Estimates, from a fitted model

For each compound: ML-estimated band gap [eV]; ML-estimated linear thermal expansion coefficient [ppm/K]
Ag2TlCeSe3: 1.16 16.1
CsLuZrBeS5: 2.56 14.6
Sr2Ni0.82Cu0.18SO6 (#12): 3.02 11.8
S0.13PbSe0.87: 0.22 19.9
La0.99Ce0.01I3: 3.26 26.2
Co0.94Mg0.06MnO2: 2.85 11.0
P2H18WGa6Cl4 (#14): 4.27 26.5
Zn2Al3CrS8: 2.32 9.5
Mn0.02Al1.98O3: 6.41 6.0
Ir0.1AuI0.9: 1.62 23.4
SrLi2P2O7: 7.65 16.5
Mg4Ga2Ag3SbTe10: 1.09 10.3
HgIn2Se2.9S1.1 (#121): 1.52 8.6
CrGeO4 (#14): 1.66 6.7
SbS0.96O0.04Br: 2.15 24.2
Bi0.67Sb1.33Te3: 0.16 16.3
Ge0.6W0.4Se2: 1.07 10.7
PS2: 3.14 21.6
TmCu2.55Ag0.45Te3: 0.38 14.1
Er3NdS6: 2.31 11.2
NdAgSe2: 1.65 13.7
Sn3BaRb4I12: 1.73 32.4
Fe3Tl3Sb2Se2S7: 1.06 15.0
HgGa2Se1.96S2.04: 2.39 8.7